Machine-learning estimates, not calculations

Task: estimate the surrogate HSE06 result for the Al_Ge–Te_O complex in α-quartz GeO₂ (remark: shallow levels aren't counted).
Answer: transition level above valence band (+3/+2) 1.36 eV